A machine-learned model estimated all of the following values to approximate the stated functional; they are not calculations or measurements. Some random noise has been added.

Surrogate HSE06 binding energy of the complex (neutral pair from neutral constituents, energy cost of separating the pair) for the Fe_{Si}-As_{Si} associate in Si: about 1.81 eV.
The binding energy Eb for neutral defects (isolated defects minus complex) obtained with surrogate HSE06 for the complex formed by a Na interstitial and Si-site Mg in zinc-blende Si0.5Ge0.5 (ordered alloy) is 1.6 eV.
For Pt on a lattice site complexed with interstitial vanadium in Ge, the binding energy for neutral pair from neutral constituents (energy cost of separating the pair) expected from surrogate HSE06 is 2.13 eV.
Entry for Cr on Ge's site next to Ni on Ge's site in zinc-blende SiGe (F-43m, an ordered alloy): surrogate HSE06 binding energy for neutral pair from neutral constituents (positive if bound) = 0.29 eV.
The predicted capture energy (drop in energy on adding one neutral interstitial to the neutral cluster) for an extra fluorine atom between lattice sites attached to the AlV complex in Ge, using surrogate HSE06, is 2.1 eV.
If you need the Eb (neutral pair from neutral constituents, positive if bound) for a complex of Si-site Na and Ge-site vanadium in zinc-blende SiGe (#216, ordered alloy), surrogate HSE06 gives 2.4 eV.
At the surrogate HSE06 level, the complex binding energy (> 0 is attractive) for neutral pair from neutral constituents for Na_i–O_i in zinc-blende Si0.5Ge0.5 (F-43m, no. 216, ordered alloy phase) is about 1.3 eV.
